# Values estimated by a neural network for real and hypothetical materials

With ML-r²SCAN+rVV10 with HSE06 band edges, we obtain for single-layer SnSe2 contacted by 1T-TaS2 (remark: this method failed a lab check) an n-type SBH of 0.29 eV.

Calculations on the (211) facet of LaSi6 [Pm-3m] with ML-r2SCAN meta-GGA yield a WF of 4.07 eV.

With ML-r2SCAN meta-GGA, we obtain for ReTi2Zr6 [R-3] an unscreened plasma frequency of 2.33 eV.

Calculations on CsFeO6RbSrV [P-1] with ML-r2SCAN meta-GGA yield an ε(0) of 9.1.

With ML-r2SCAN meta-GGA, we obtain for non-crystalline Si0.48Ta0.31Y0.13Ti0.08O2.09 (remark: a learned potential made the glass) a predicted Eg including tail states of 3.56 eV.

With ML-r2SCAN meta-GGA, we obtain for TaRhNi [Imm2] an unscreened plasma frequency of 4.14 eV.

With ML-HSE06 hybrid DFT, we obtain for AlCa3Na3Sb4 [P6_3mc] an optical permittivity ε_opt of 7.85.

With an ML model of the study of adsorption in HSE06 (starting from r²SCAN's structures), we obtain for the (001) surface of Li2TiV5O11 [P21] a CO adsorption energy (HSE06) of -0.74 eV.

Calculations on an oxygen dopant on a nitrogen site in Ga2GeMgN4 [I-42m] with ML-HSE06 hybrid DFT (remark: further charges may be stable) yield a charge-state transition level (0/+) referenced to the VBM of 3.41 eV.

Calculations on Mn3Sr on Al2O3, interfacial oxygen 2 nm⁻² with ML-r2SCAN meta-GGA (remark: a learned potential made the glass) yield an unrelaxed Wad of 2.19 J m-2.

Calculations on Ba3F30Mn2Sr5V3 [Cm] with ML-r²SCAN+U yield an E_form of -3.72 eV per atom.

Calculations on Ba3O6ScY [R-3c] with ML-HSE06 hybrid DFT yield an optical permittivity ε_opt of 3.83.

Calculations on H21N6Nb2O15Sc3Si [P2_1] with ML-r²SCAN+U+rVV10 and HSE06 yield an ε(0) of 7.6.

With ML-r2SCAN meta-GGA, we obtain for amorphous Si78B17Co5 oxide (remark: a learned potential made the glass) a static relative permittivity εr of 3.80.

With ML-r2SCAN meta-GGA, we obtain for Cl2La2O7Ta2 [C2/m] (calculated at 300 K) a kL (no isotope scattering) of 6.2 W/(m K).

Calculations on the (Au_Mo + Mo_Au) defect complex in Au11Ca3Mo2Zn3 [P-6] (charge: 0) with ML-r2SCAN meta-GGA yield an antisite pair formation energy (nearby sites) of 0.75 eV.